{"compound": "CoRu", "space_group": "P213", "system": "Co and Ru on each other's sites, charge: 0", "method": "ML-r²SCAN", "defect formation energy E_form of a closely spaced antisite pair [eV]": -0.02}